Crystal & Symmetry & Case & Method & Remark & Result \\
\hline
HgRhTeO6 & C2/c & (11-1) surface & ML-r²SCAN & - & surface energy 0.77 J/m² \\
I4/mmm Sr2ZnN2(001) on I-43d Bi4Ge3O12(100) & - & - & ML-r2SCAN+rVV10 with HSE06 band edges & - & valence offset (film less substrate) 2.75 eV \\
Hf–Si–Nb–O glass (13.9 at.% Hf, 12.6 at.% Si, 5.8 at.% Nb and 67.6 at.% O) & - & - & ML-r²SCAN & a learned potential made the glass & static dielectric constant 11.0 \\
Ag(111) on Mo-ended Mo3Si(110) (A15 structure) & - & - & ML-r2SCAN+rVV10 & this method failed a lab check & work of separation 2.77 J/m² \\
BaMg5As4 & P-3m1 & (10-11) surface, from the bulk band edges & ML-r2SCAN+rVV10 & - & ionization potential 3.64 eV \\
cubic TmAu(110) contact on trirutile MgSb$_2$O$_6$(100) & - & - & ML-r2SCAN+rVV10 with HSE06 band edges & this method failed a lab check; 4f levels left out & electron barrier -0.34 eV \\
LaV2O6(IO3) & Pbcm & Tm on La's site & ML-HSE06 & further charges may be stable; 4f levels left out & transition level above valence band (+1/0) 0.73 eV \\
monoclinic GeSiS$_3$ & No. 14 & H interstitial, in the growth that favours it most & ML-r2SCAN+rVV10 with HSE06 band edges & further charges may be stable & formation energy with Fermi level in mid gap 1.50 eV \\